Estimates for ideal, clean interfaces

ScB12(110)/Sr3SiO(100) junction
functional: ML-r²SCAN+rVV10
remark: this method failed a lab check: work of separation
interfacial work of separation: 1.9 J/m^2

CaMg2N2(10-11)/tetragonal GeO2(100) junction
functional: ML-r²SCAN+rVV10
interfacial work of separation: 0.9 J/m^2

NiGe(101)/Sm2O2S(0001) junction
functional: ML-r²SCAN+rVV10
remark: this method failed a lab check: work of separation
interfacial work of separation: 1.2 J/m^2

Pm-3m Sc3InN(111) on P63mc CdBr2(0001)
functional: ML-r²SCAN+rVV10
remark: this method failed a lab check: work of separation
interfacial work of separation: 1.6 J/m^2

Pd2Si(0001) (Fe2P type) with a Cu(001) overlayer
functional: ML-r²SCAN+rVV10
remark: this method has passed no lab check, and failed one on pairs that react
interfacial work of separation: 2.9 J/m^2

P42/mnm CrO2(100) on F-43m ZnTe(100)
functional: ML-r²SCAN+rVV10
remark: this method failed a lab check: work of separation
interfacial work of separation: 0.9 J/m^2

P63/mcm Ti5Si3(10-10) on Pca21 HfO2(110)
functional: ML-r²SCAN+rVV10
remark: this method failed a lab check: work of separation
interfacial work of separation: 3.1 J/m^2

I4/mmm Pt2Si(100) on Pm-3m ErMg(100)
functional: ML-r²SCAN+rVV10
interfacial work of separation: 3.8 J/m^2

Fm-3m Fe3Si(111) on Fm-3m Cs2GeF6(111)
functional: ML-r²SCAN+rVV10
remark: this method failed a lab check: work of separation
interfacial work of separation: 0.5 J/m^2

Sb(0001) on Ti-ended Ti2AlN(0001) (211 MAX structure)
functional: ML-r²SCAN+rVV10
remark: this method has passed no lab check, and failed one on pairs that react
interfacial work of separation: 2.8 J/m^2

Li2ZrF6(10-10)/LiCoO2(0001) junction
functional: ML-r²SCAN+rVV10
interfacial work of separation: 0.8 J/m^2

cubic TaN(100)/PbCl2(100) junction
functional: ML-r²SCAN+rVV10
remark: this method failed a lab check: work of separation
interfacial work of separation: 1.3 J/m^2

CrI3(0001)/SrGa2Te4(110) junction
functional: ML-r²SCAN+rVV10
interfacial work of separation: 0.2 J/m^2

HfSi(111) (FeB type) with a Be(0001) overlayer
functional: ML-r²SCAN+rVV10
remark: this method has passed no lab check, and failed one on pairs that react
interfacial work of separation: 2.7 J/m^2

CuAu3(111)/tetragonal MoO2(101) junction
functional: ML-r²SCAN+rVV10
interfacial work of separation: 1.8 J/m^2

Bi4Se3(0001)/Ca4P2O(001) junction
functional: ML-r²SCAN+rVV10
remark: this method failed a lab check: work of separation
interfacial work of separation: 0.5 J/m^2